{"compound": "Rb2MnP4O12", "space_group": "P21/c", "system": "(014) surface, from the bulk band edges", "method": "ML-DFT (r2SCAN)", "VBM depth below vacuum [eV]": 5.92}
{"compound": "Bi₂LaLi₃", "space_group": "P3̄m1, no. 164", "system": "(0001) face, from the bulk band edges", "method": "ML-hybrid DFT (HSE06)", "VBM depth below vacuum [eV]": 3.09}
{"compound": "Ba₂F₆Mg", "space_group": "Cmce, no. 64", "system": "(111) face, from the bulk band edges", "method": "ML-DFT (r2SCAN)", "VBM depth below vacuum [eV]": 8.07}
{"compound": "B₄InO₇", "space_group": "Pmn2₁, no. 31", "system": "(001) face, from the bulk band edges", "method": "ML-DFT (r2SCAN)", "VBM depth below vacuum [eV]": 6.08}